Compound; Method; Remark; Static dielectric constant
a-Al₂O₃–GeO₂–CaO (55 mol% Al₂O₃, 26.4 mol% GeO₂, 18.6 mol% CaO); ML-DFT (r2SCAN); a learned potential made the glass; 9.1
a-Si₃₅N₁₆O₆H₄₃ (at.%, mass density 1.978 g cm⁻³); ML-DFT (r2SCAN); a learned potential made the glass; 5.94
a-Bi₂O₃–Al₂O₃–TiO₂ (47 mol% Bi₂O₃, 27 mol% Al₂O₃, 26.1 mol% TiO₂); ML-DFT (r2SCAN); a learned potential made the glass; 20.9
a-SrO–Ta₂O₅–ZrO₂ (49.1 mol% SrO, 19.8 mol% Ta₂O₅, 31.1 mol% ZrO₂); ML-DFT (r2SCAN); a learned potential made the glass; 16.2
amorphous B65Hf28Si7 oxide; ML-DFT (r2SCAN); a learned potential made the glass; 7.02
amorphous Co74Ta26 oxide; ML-DFT (r2SCAN); a learned potential made the glass; 15.4
amorphous C34Hf31La19Zr16 oxide; ML-DFT (r2SCAN); a learned potential made the glass; 16.2
a-In₄₇Te₃₃Se₂₀ (at.%); ML-DFT (r2SCAN); a learned potential made the glass; 20.9
amorphous C52Si48 at 2.815 g/cm³; ML-DFT (r2SCAN); a learned potential made the glass; 12.8
a-Y₂O₃–SiO₂–Ga₂O₃–ZnO (53.2 mol% Y₂O₃, 25.8 mol% SiO₂, 8.1 mol% Ga₂O₃, 12.9 mol% ZnO); ML-DFT (r2SCAN); a learned potential made the glass; 15.3
amorphous Ge18As28S30Se24; ML-DFT (r2SCAN); a learned potential made the glass; 8.8
a-In₂O₃–SnO₂–SiO₂ (32.5 mol% In₂O₃, 47.7 mol% SnO₂, 19.9 mol% SiO₂); ML-DFT (r2SCAN); a learned potential made the glass; 13.8
amorphous La41Ti37Fe22 oxide; ML-DFT (r2SCAN); a learned potential made the glass; 22.6
amorphous Al78Si15Zr7 oxynitride with 46% N; ML-DFT (r2SCAN); a learned potential made the glass; 10.3
amorphous Si43Nb32Mo21Pb4 oxide; ML-DFT (r2SCAN); a learned potential made the glass; 9.7
a-La₉Si₁₀Te₇₁Se₁₀ (at.%); ML-DFT (r2SCAN); a learned potential made the glass; 24.4
a-SiO₂–Ga₂O₃ (91.3 mol% SiO₂, 8.7 mol% Ga₂O₃); ML-DFT (r2SCAN); a learned potential made the glass; 4.39
a-TiO₂–ZrO₂–Y₂O₃ (54.4 mol% TiO₂, 43.1 mol% ZrO₂, 2.6 mol% Y₂O₃); ML-DFT (r2SCAN); a learned potential made the glass; 26.7
amorphous Ti89Hf11 oxynitride with 43% N; ML-DFT (r2SCAN); a learned potential made the glass; 35.2
a-Al₂O₃–ZrO₂–TiO₂ (48.1 mol% Al₂O₃, 34.1 mol% ZrO₂, 17.8 mol% TiO₂); ML-DFT (r2SCAN); a learned potential made the glass; 13.7
a-Ge₃₂Si₁₀P₁₄S₄₄ (at.%); ML-DFT (r2SCAN); a learned potential made the glass; 13.3
a-In₁₃Si₆₆Te₂₁ (at.%); ML-DFT (r2SCAN); a learned potential made the glass; 18.8
a-Hf₀.₆La₀.₁₆Zr₀.₁₇Al₀.₀₇O₁.₇₂N₀.₁₁; ML-DFT (r2SCAN); a learned potential made the glass; 20.9
amorphous Si20Bi69P11; ML-DFT (r2SCAN); a learned potential made the glass; 28.9
a-SnO₂–MgO–HfO₂ (80 mol% SnO₂, 12 mol% MgO, 8 mol% HfO₂); ML-DFT (r2SCAN); a learned potential made the glass; 14.7
a-Ge₀.₉Hf₀.₁O₀.₆₃N₀.₉₁; ML-DFT (r2SCAN); a learned potential made the glass; 11.7
amorphous Si45Co37Al18 oxide; ML-DFT (r2SCAN); a learned potential made the glass; 6.64
a-MgO–SiO₂–TiO₂ (43 mol% MgO, 36 mol% SiO₂, 21 mol% TiO₂); ML-DFT (r2SCAN); a learned potential made the glass; 9.9
a-HfO₂–Al₂O₃–ZrO₂–TiO₂ (71.4 mol% HfO₂, 9.9 mol% Al₂O₃, 15.4 mol% ZrO₂, 3.3 mol% TiO₂); ML-DFT (r2SCAN); a learned potential made the glass; 18.4
a-Nb₅₄Al₄P₂₄S₁₈ (at.%); ML-DFT (r2SCAN); a learned potential made the glass; 18.6
amorphous Ge62Sn15Si12Al11 oxide; ML-DFT (r2SCAN); a learned potential made the glass; 6.91
amorphous Ta82Nb10Ge8 oxide; ML-DFT (r2SCAN); a learned potential made the glass; 18.3